| Crystal | Space group | Theory | Remark | Highest-frequency Γ mode without LO–TO splitting [cm⁻¹] |
|---|---|---|---|---|
| Cs2Cu2ZrSe4 | C222 | ML-r2SCAN+rVV10 | without LO-TO splitting | 290 |
| Ca12Si4I7BrO16 | P6_322 | ML-r2SCAN+rVV10 | without LO-TO splitting | 1037 |
| La3Al5SnO14 | P3 | ML-r2SCAN meta-GGA | without LO-TO splitting | 856 |
| Rb2NiH6 | Aea2 | ML-r2SCAN+U | without LO-TO splitting | 2202 |
| Ni13Rh2O16 | P2_1/c | ML-r2SCAN+U | without LO-TO splitting | 594 |
| In4Sb2Te3 | P31m | ML-r2SCAN+rVV10 | without LO-TO splitting | 189 |
| CsLaP4O12 | P2_1 | ML-r2SCAN meta-GGA | without LO-TO splitting | 1307 |
| YAlCr4S8 | F-43m | ML-r2SCAN meta-GGA | without LO-TO splitting | 388 |
| Ag2RhF5 | Cmcm | ML-r2SCAN meta-GGA | without LO-TO splitting | 547 |
| Ni(SO4)2 | C2/m | ML-r2SCAN+U | without LO-TO splitting | 1335 |
| CuCrO3 | C2/m | ML-r2SCAN meta-GGA | without LO-TO splitting | 693 |
| Y2AuSbSe5 | Pnma | ML-r2SCAN+rVV10 | without LO-TO splitting | 238 |
| HgSc2Se4 | P4/nmm | ML-r2SCANh | without LO-TO splitting | 281 |
| RaGe4O9 | Pna2_1 | ML-r2SCAN meta-GGA | without LO-TO splitting | 937 |
| ScFeF6 | R-3 | ML-PBEsol+U | without LO-TO splitting | 607 |
| Ba3Mo2O9 | R-3m | ML-r2SCAN+U | without LO-TO splitting | 850 |
| SrAgAsS3 | Pmn21 | ML-r2SCAN meta-GGA | without LO-TO splitting | 364 |
| CdZn15Si8O32 | P1 | ML-r2SCAN0 | without LO-TO splitting | 1027 |
| Tm2Cu(SO4)2(PoO3)2 | P-1 | ML-r2SCAN meta-GGA | without LO-TO splitting | 1163 |
| Ca8As5Cl | I-4 | ML-r2SCAN+rVV10 | without LO-TO splitting | 243 |
| Ba3Sc2MoO9 | P-1 | ML-r2SCAN meta-GGA | without LO-TO splitting | 807 |
| LuMoGe | Amm2 | ML-r2SCAN meta-GGA | without LO-TO splitting | 276 |
| Fe2Sn(PO4)3 | P-1 | ML-r2SCAN+U | without LO-TO splitting | 1205 |
| Pa6Nb4Pb10O35 | P2 | ML-r2SCAN+U | without LO-TO splitting | 829 |